compound; space group; functional; shear modulus [GPa]
Sr2InSiPt3Au2; P4/mmm; ML-r²SCAN; 24.0
La4Ga3Sn intermetallic; Pmm2, #25; ML-r²SCAN; 30.7
K2Na4Zr12O27 (potassium sodium zirconium oxide); P4/nmm, #129; ML-r2SCAN+U; 46.8
PdCo6Si5 (palladium cobalt silicide); Immm, #71; ML-r²SCAN; 98
HfMnCo3SnRhO12; P-1, #2; ML-r2SCAN+U; 93
K2CdGeSe4; I-42m, #121; ML-r2SCAN+rVV10; 15.8
YV2Pd2; I4/mmm; ML-r²SCAN; 39.3
VSi2As4; R3m, #160; ML-r²SCAN; 22.4
Y3Ir2Si2; Cmcm; ML-r²SCAN; 64
Zn3Mn2Si4O14; C2/c, #15; ML-r2SCAN+U+rVV10; 47.5
Hf2Ta2Rh intermetallic; I4/mmm, #139; ML-r²SCAN; 64
CaScPd14 intermetallic; I-4m2, #119; ML-r²SCAN; 46.5